# Properties predicted by machine learning (not simulated directly)

ML-r2SCAN+U run on Ti2VO5 (space group P21/m) finished: sound velocity v_T (shear mode) = 4.3 km s⁻¹
ML-r²SCAN run on AuCu3-type LuGa3 finished: sound velocity v_T (shear mode) = 2.2 km s⁻¹
ML-r²SCAN run on Zn5Mn (space group No. 123) finished: sound velocity v_T (shear mode) = 2.1 km s⁻¹
ML-r²SCAN run on LaRu4P12 (space group No. 204) finished: sound velocity v_T (shear mode) = 4.4 km s⁻¹
ML-r²SCAN run on MgV3 (space group No. 12) finished: sound velocity v_T (shear mode) = 3.2 km s⁻¹
ML-r²SCAN run on Cu2CdGeTe2Se2 (space group No. 42) finished: sound velocity v_T (shear mode) = 2.0 km s⁻¹
ML-r²SCAN run on FeCo3Ni4Si4 (space group Cm) finished: sound velocity v_T (shear mode) = 3.3 km s⁻¹
ML-r²SCAN run on Pd2Ga (space group No. 139) finished: sound velocity v_T (shear mode) = 2.1 km s⁻¹
ML-r²SCAN run on Rb4TaAgHgS6 (space group No. 4) finished: sound velocity v_T (shear mode) = 1.4 km s⁻¹
ML-r2SCAN+rVV10 run on Sr2SnS4 (space group P21/m) finished: sound velocity v_T (shear mode) = 2.0 km s⁻¹
ML-r²SCAN run on IrPdCuSn (space group No. 216) finished: sound velocity v_T (shear mode) = 1.5 km s⁻¹
ML-r²SCAN run on Ba2TeIr3O10 (space group No. 12) finished: sound velocity v_T (shear mode) = 2.1 km s⁻¹
ML-r²SCAN run on Y2Co5Ni5 (space group Pmmm) finished: sound velocity v_T (shear mode) = 2.9 km s⁻¹
ML-r²SCAN run on Sr8Ga16Cu3Au12O (space group No. 115) finished: sound velocity v_T (shear mode) = 1.7 km s⁻¹
ML-r²SCAN run on Pd2CuSi3 (space group No. 69) finished: sound velocity v_T (shear mode) = 2.6 km s⁻¹
ML-r²SCAN run on Pu4Te7O (space group No. 8) finished: sound velocity v_T (shear mode) = 1.5 km s⁻¹
ML-r2SCAN+U run on NiPt(BO3)2 (space group No. 148) finished: sound velocity v_T (shear mode) = 3.8 km s⁻¹
ML-r²SCAN run on MgZnRu4Ga2 (space group P4/mmm) finished: sound velocity v_T (shear mode) = 3.0 km s⁻¹
ML-r²SCAN run on CuIr3Zn2 (space group P6/mmm) finished: sound velocity v_T (shear mode) = 2.3 km s⁻¹
ML-r2SCAN+rVV10 run on alpha-Tl2Te2O5 finished: sound velocity v_T (shear mode) = 1.4 km s⁻¹
ML-r²SCAN run on LaScGePRh (space group No. 11) finished: sound velocity v_T (shear mode) = 2.8 km s⁻¹
ML-r2SCAN+rVV10 run on Ag2Sn2Bi2Te7 (space group No. 99) finished: sound velocity v_T (shear mode) = 1.4 km s⁻¹
ML-r²SCAN run on CoCu2Al4 (space group No. 166) finished: sound velocity v_T (shear mode) = 4.1 km s⁻¹
ML-r²SCAN run on Mg4Pd3Zn (space group No. 123) finished: sound velocity v_T (shear mode) = 2.4 km s⁻¹
ML-r²SCAN run on PtP (space group No. 88) finished: sound velocity v_T (shear mode) = 2.2 km s⁻¹
ML-r2SCAN+rVV10 run on LaSc2TlSe2S3 (space group No. 51) finished: sound velocity v_T (shear mode) = 2.4 km s⁻¹
ML-r²SCAN run on Ru2GeP (space group No. 14) finished: sound velocity v_T (shear mode) = 3.4 km s⁻¹
ML-r²SCAN run on SrYMg5Co2Cu8B (space group No. 1) finished: sound velocity v_T (shear mode) = 2.4 km s⁻¹
ML-r²SCAN run on Ba2Pd6AlP (space group No. 166) finished: sound velocity v_T (shear mode) = 1.8 km s⁻¹
ML-r²SCAN run on LaRhZnIn3 (space group No. 51) finished: sound velocity v_T (shear mode) = 2.3 km s⁻¹
ML-r²SCAN run on Pt5Ga (space group No. 65) finished: sound velocity v_T (shear mode) = 1.8 km s⁻¹
ML-r²SCAN run on K2NiRuGa (space group No. 44) finished: sound velocity v_T (shear mode) = 1.8 km s⁻¹